Estimates for ideal, clean interfaces

Formula & Functional & Remark & Work of separation [J/m²] \\
\hline
Fd-3m Si(111) on R-3m RbHoS2(0001) & ML-estimated r²SCAN+rVV10 & - & 0.32 \\
ScGe(001) (Cmcm) on top of YB4(110) (P4/mbm) & ML-estimated r²SCAN+rVV10 & - & 3.14 \\
GaSb(110) (F-43m) on top of InNbO4(110) (P2/c) & ML-estimated r²SCAN+rVV10 & - & 0.78 \\
Cu(100) (Fm-3m) on top of Cu3Al(100) (Pmmn) & ML-estimated r²SCAN+rVV10 & - & 3.18 \\
IrO2(101) (rutile type)–Hf(0001) interface & ML-estimated r²SCAN+rVV10 & this method has passed no lab check, and failed one on pairs that react & 6.34 \\
Cmcm YGe(010) on Cmcm VB(111) & ML-estimated r²SCAN+rVV10 & - & 3.01 \\
P-3m1 PtTe2(0001) on P-3m1 PtSe2(0001) & ML-estimated r²SCAN+rVV10 & - & 0.34 \\
Ti5Al2C3(0001) (R-3m) on top of ZrTe(10-10) (P-6m2) & ML-estimated r²SCAN+rVV10 & - & 2.6 \\
MoTe2(0001) (P63/mmc) on top of In6WO12(12-3-1) (R-3) & ML-estimated r²SCAN+rVV10 & - & 0.42 \\
KErTe2(10-14) (R-3m) on top of BeO2H2(001) (P212121) & ML-estimated r²SCAN+rVV10 & - & 0.77 \\
Fm-3m DyH2(111) on P3121 AlAsO4(0001) & ML-estimated r²SCAN+rVV10 & this method failed a lab check: work of separation & 2.16 \\
Ti5Si3(0001) (P63/mcm) on top of NbIr3(100) (Pm-3m) & ML-estimated r²SCAN+rVV10 & - & 5.12 \\